Formula & Method & Remark & Result \\
\hline
GaAs/Al$_{0.25}$Ga$_{0.75}$As$_{0.5}$Sb$_{0.5}$ heterostructure on a (001) AlP substrate & ML-HSE06 + SOC & this method failed a lab check & CBO (Al$_{0.25}$Ga$_{0.75}$As$_{0.5}$Sb$_{0.5}$ − GaAs) -0.1 eV \\
InGaAs (12.5% In)/AlAsP (6.25% P) heterostructure on a (001) InP substrate & ML-HSE06 + SOC & this method failed a lab check & CBO (AlAs$_{0.9375}$P$_{0.0625}$ − In$_{0.125}$Ga$_{0.875}$As) 0.5 eV \\
B/SiGe (9.375% Ge) heterostructure on a (001) Ge substrate & ML-HSE06 + SOC & this method failed a lab check & CBO (Si$_{0.90625}$Ge$_{0.09375}$ − B) -0.6 eV \\
InGaSb (25% In)/GaAsSb (31.25% Sb) heterostructure on a (110) GaSb substrate & ML-HSE06 + SOC & this method failed a lab check & CBO (GaAs$_{0.6875}$Sb$_{0.3125}$ − In$_{0.25}$Ga$_{0.75}$Sb) -0.7 eV \\